According to ML-HSE, Pb2H5Li2NO6S (Pna21) has a predicted band gap of 4.9 eV. According to ML-r2SCAN+rVV10, hexagonal Cs6 K12 P5 Sb1 (P-6m2, No. 187) has a mean electron mass of 0.26 m_e. At the ML-r2SCAN with HSE06's shift level, glassy ScAsP (atomic ratio Sc:As:P = 49:41:10) (remark: a learned potential made the glass; this method failed a lab check) shows a predicted Tauc gap of 2.3 eV. At the ML-r²SCAN level, orthorhombic Cu1 In5 Sc3 (Pmm2, No. 25) shows a shear modulus of 41 GPa. At the ML-r²SCAN level, triclinic Bi3 Mg1 Nb1 Te8 (P1, No. 1) shows a shear modulus of 11 GPa. At the ML model of the study of adsorption in HSE06+D4 (starting from r2SCAN+rVV10's structures) level, a (001)-oriented surface of monoclinic Ca2 Ru2 Sn1 (C2/c, No. 15) shows an adsorption energy of H by HSE06+D4 of -1.0 eV. According to ML-r²SCAN, hexagonal Rh2 Zn1 Zr1 (P6_3/mmc, No. 194) has a plasma frequency of 3.6 eV. According to ML-RPBE, a (0001)-oriented surface of trigonal Au1 Co1 (P3m1, No. 156) has an adsorption energy of C by RPBE of 4.3 eV. According to ML-r2SCAN+rVV10, glassy GeO (atomic ratio Ge:O = 22:78) (remark: a learned potential made the glass) has a Young's modulus of 44 GPa. At the ML-r²SCAN level, trigonal N4 W2 Zr1 (P-31m, No. 162) shows a phonon-limited resistivity at 300 K of 55 μΩ cm. According to ML-r²SCAN, the Ru/6H-SiC(0001) interface has an interface energy of 1.4 J/m². According to ML-HSE, the (111) surface of InCrCl2F (P4/mmm) (from the bulk band edges) has an ionization energy of 5.3 eV. According to ML-HSE06 with spin–orbit coupling, the Al0.0625Ga0.9375As0.5625Sb0.4375/Al0.3125In0.6875As heterojunction, (001) orientation, at the in-plane lattice constant of InP (remark: this method failed a lab check) has an electron barrier from the first layer into the second of -0.2 eV. At the ML-r2SCAN+rVV10 level, a (0001)-oriented surface of trigonal Ba5 K2 S8 Si4 (P-3m1, No. 164) shows an ionization energy of 2.3 eV. At the ML-r2SCAN+rVV10 level, triclinic Al14 Ca7 Ga2 Se28 Te3 (P-1, No. 2) shows an energy of formation of -1.3 eV/atom. According to ML-r2SCAN+rVV10, ScBO3(10-14) [R-3c] with a NbSe2(0001) [P6_3/mmc] overlayer (remark: this method failed a lab check) has a work of separation of 0.3 J/m².